Crystal  Space group  Functional  RI at 589 nm (along c)
ZnAlSbSe  R3m  ML-r²SCAN+rVV10 shifted to the HSE06 gap  3.12
tetragonal CaAg2SnSe4  I-42m, #121  ML-r²SCAN shifted to the HSE06 gap  2.91